# ML estimates for real and hypothetical materials (not calculations)

## Ti2SiPb9O15 (P-4m2)
ML-r²SCAN results
largest longitudinal component of the piezoelectric stress tensor in any direction: 0.39 C/m2

## SrPd2SiSe4 (No. 23)
ML-r2SCAN+rVV10 and r2SCAN results
largest longitudinal component of the piezoelectric stress tensor in any direction: 0.42 C/m2

## RhAsS (No. 29)
ML-r²SCAN results
largest longitudinal component of the piezoelectric stress tensor in any direction: 0.18 C/m2

## Li2Fe2NiTe9O24 (No. 40)
ML-r2SCAN+U and HSE06 results
largest longitudinal component of the piezoelectric stress tensor in any direction: 0.72 C/m2

## AlGa2InS4 (I-42m)
ML-r²SCAN results
largest longitudinal component of the piezoelectric stress tensor in any direction: 0.36 C/m2

## BaCaMnO4 (No. 107)
ML-r2SCAN+U and HSE06 results
largest longitudinal component of the piezoelectric stress tensor in any direction: 1.03 C/m2

## CaIn2TeSe3 (No. 1)
ML-r2SCAN+rVV10 and r2SCAN results
largest longitudinal component of the piezoelectric stress tensor in any direction: 0.41 C/m2

## Y(H2PO4)3 (R3c)
ML-r²SCAN results
largest longitudinal component of the piezoelectric stress tensor in any direction: 0.32 C/m2

## Sr3Er4O9 (R32)
ML-r²SCAN results
largest longitudinal component of the piezoelectric stress tensor in any direction: 0.12 C/m2

## Na3SbTe4 (No. 114)
ML-r²SCAN results
largest longitudinal component of the piezoelectric stress tensor in any direction: 0.60 C/m2

## ScHfTaO6 (P42nm)
ML-r²SCAN results
largest longitudinal component of the piezoelectric stress tensor in any direction: 0.13 C/m2

## LaCoSeO6 (P312)
ML-r2SCAN+U results
largest longitudinal component of the piezoelectric stress tensor in any direction: 0.32 C/m2

## MgV2(AsO4)2F2 (No. 1)
ML-r2SCAN+U and HSE06 results
largest longitudinal component of the piezoelectric stress tensor in any direction: 1.17 C/m2

## Co2CrO3(PO4) (No. 8)
ML-r2SCAN+U and HSE06 results
largest longitudinal component of the piezoelectric stress tensor in any direction: 1.46 C/m2

## C12H24Br2SrCl6O7 (No. 5)
ML-r2SCAN+rVV10 and r2SCAN results
largest longitudinal component of the piezoelectric stress tensor in any direction: 0.12 C/m2

## Ag2CdSiO2Se2 (No. 5)
ML-r2SCAN+rVV10 and r2SCAN results
largest longitudinal component of the piezoelectric stress tensor in any direction: 0.51 C/m2

## CsHSeO3 (No. 19)
ML-r²SCAN results
largest longitudinal component of the piezoelectric stress tensor in any direction: 0.06 C/m2

## NaGaTe2 (I-42d)
ML-r2SCAN+rVV10 and r2SCAN results
largest longitudinal component of the piezoelectric stress tensor in any direction: 0.24 C/m2

## CdSnAsP (No. 9)
ML-r²SCAN results
largest longitudinal component of the piezoelectric stress tensor in any direction: 0.10 C/m2

## Mg2Cd2OSe3 (No. 5)
ML-r2SCAN+rVV10 and r2SCAN results
largest longitudinal component of the piezoelectric stress tensor in any direction: 0.44 C/m2

## Co3S2O4 (No. 19)
ML-r2SCAN+U+rVV10 and r2SCAN+U results
largest longitudinal component of the piezoelectric stress tensor in any direction: 0.08 C/m2

## Na2Zn3Pb3N12 (No. 122)
ML-r²SCAN results
largest longitudinal component of the piezoelectric stress tensor in any direction: 0.18 C/m2

## CuB3S4 (No. 186)
ML-r2SCAN+rVV10 and r2SCAN results
largest longitudinal component of the piezoelectric stress tensor in any direction: 0.18 C/m2

## SnTiO4 (No. 1)
ML-r²SCAN results
largest longitudinal component of the piezoelectric stress tensor in any direction: 1.30 C/m2